ML-r2SCAN predicts that rhombohedral Na3Tl3HfS8 (R-3m) has a hole effective mass of 1.1 m₀.

ML-r2SCAN, averaged at 300 K, over all directions predicts that monoclinic Hg2ScSbO6 (P2_1/c) has an average hole effective mass of 3.1 m₀.

ML-r2SCAN+rVV10 predicts that triclinic C12H10BrN3O2S (P-1) has a hole effective mass of 8 m₀.

ML-r2SCAN+rVV10 gives Ga2FSiTe3S (Cm) a hole effective mass of 0.8 m₀.

ML-r2SCAN predicts that trigonal CaNbAsO6 (P-31c) has a hole effective mass of 6 m₀.

ML-r2SCAN gives orthorhombic V2Sb24O41 (P222) a hole effective mass of 6 m₀.

ML-r2SCAN gives NaMg(SO4)F·2H2O (P21/m) a hole effective mass of 14 m₀.

ML-r2SCAN+rVV10 gives monoclinic Na2SrNpCl8 (P2/m) a hole effective mass of 12 m₀.